Estimates for ideal, clean interfaces

Pm-3m HoTl(111) on R-3m RbLuS2(0001) / ML-r2SCAN+rVV10 (remark: this method failed a lab check: work of separation) / work of separation 0.34 J/m²
PtIn2(111)/YMg(100) / ML-r2SCAN+rVV10 / work of separation 2.45 J/m²
R-3m Ti5Al2C3(0001) on R-3m RbTmS2(0001) / ML-r2SCAN+rVV10 (remark: this method failed a lab check: work of separation) / work of separation 0.35 J/m²
Ti6O(0001)/GaP(111)A / ML-r2SCAN+rVV10 (remark: this method failed a lab check: work of separation) / work of separation 3.01 J/m²
Ce(001) deposited on LaGaO3(100) (orthorhombic perovskite structure) / ML-r2SCAN+rVV10 (remark: this method failed a lab check: a work of adhesion's change between two substrates) / work of separation 2.65 J/m²
Fm-3m Co2FeAl(110) on Pm-3m AuZn(110) / ML-r2SCAN+rVV10 / work of separation 3.08 J/m²
TlCl(110)/MgH2(100) / ML-r2SCAN+rVV10 / work of separation 0.32 J/m²
CuPd(110) deposited on TiSi-ended Ti5Si3(0001) (Mn5Si3 structure) / ML-r2SCAN+rVV10 (remark: this method has passed no lab check, and failed one on pairs that react) / work of separation 3.79 J/m²
Pt(111) deposited on Si2N2O(110) (sinoite structure) / ML-r2SCAN+rVV10 (remark: this method failed its lab check) / work of separation 1.93 J/m²
F-43m CdSe(110) on P63mc GaN(10-10) / ML-r2SCAN+rVV10 / work of separation 0.73 J/m²
Fm-3m Rh2P(110) on Pnma SrIn2O4(001) / ML-r2SCAN+rVV10 (remark: this method failed a lab check: work of separation) / work of separation 1.36 J/m²
Ba(110) on NaCl(110) (rock salt structure) / ML-r2SCAN+rVV10 (remark: this method failed a lab check: a work of adhesion's change between two substrates) / work of separation 0.48 J/m²
Li2Te(110)/cubic ZnS(110) / ML-r2SCAN+rVV10 / work of separation 0.42 J/m²
NaF(100)/LaOCl(001) / ML-r2SCAN+rVV10 / work of separation 0.24 J/m²
GdSb(100)/NaNO3(11-20) / ML-r2SCAN+rVV10 (remark: this method failed a lab check: work of separation) / work of separation 1.01 J/m²
I4/mcm Ta5Si3(110) on I-42d SiO2(001) / ML-r2SCAN+rVV10 (remark: this method failed a lab check: work of separation) / work of separation 2.73 J/m²